Formula; Symmetry; System; Method; Ionization potential (IP) [eV]
cubic Ba2HfTiO6; Fm-3m; (1 0 0) face; ML-r2SCAN+rVV10; 4.52
monoclinic LaRuS4; P2/c; (1 1 -1) face; ML-r2SCAN meta-GGA; 5.06
triclinic C10H4Cl2N2S; P-1; (1 0 -1) face; ML-r2SCAN+rVV10; 5.43
orthorhombic LuAlN2; Pna21; (1 1 0) face; ML-r2SCAN meta-GGA; 3.65
pyrochlore sodium metatantalate; -; (1 0 0) face; ML-r2SCAN+rVV10; 5.61
BaSrGeTe4; P21/m; (10-1) surface; ML-r2SCAN+rVV10; 4.14
monoclinic HfV2MoO10; Pc; (1 0 1) face; ML-r2SCAN+rVV10; 8.26
trigonal Be3NiTa2O9; P-3m1; (01-12) face; ML-r2SCAN+U; 6.99